Machine-learning estimates, not calculations

a face-centered cubic Ag(100)/cubic Ir(100) junction was studied in ML-predicted r2SCAN+rVV10, where its work of separation equals 3.34 J/m². Within ML-predicted r2SCAN+rVV10, a trigonal Ag2F(10-10)/rhombohedral InSe(0001) junction (remark: this method failed a lab check: work of separation) is found to have a work of separation of 0.52 J/m². a tetragonal TaO2(110)/cubic PrH2(111) junction was studied in ML-predicted r2SCAN+rVV10, where its work of separation equals 1.99 J/m². Within ML-predicted r2SCAN+rVV10, an A15 W(110)/MoSi2-type OsAl2(101) junction (remark: this method failed a lab check: work of separation) is found to have a work of separation of 4.5 J/m².